formula; space group; functional; minimum principal-axis bare plasma energy ħω_p,min [eV]
tetragonal BaPtCuAs2; No. 119; ML-DFT-r2SCAN; 3.21
rhombohedral Ca2PtAl3; No. 166; ML-DFT-r2SCAN; 4.77
monoclinic Ba3Pd2Pt4; No. 12; ML-DFT-r2SCAN; 1.03
rhombohedral Sn2PPd2S2; No. 166; ML-DFT-r2SCAN; 2.82
rhombohedral Ba7SrIn16Ag4Pt12; No. 160; ML-DFT-r2SCAN; 2.26
tetragonal Sc3FeRh4; No. 123; ML-DFT-r2SCAN; 3.13
monoclinic Sc3Ta2Ti6N9; No. 13; ML-DFT-r2SCAN; 2.93
Y2TiPd4Si3; P-4m2; ML-DFT-r2SCAN; 2.05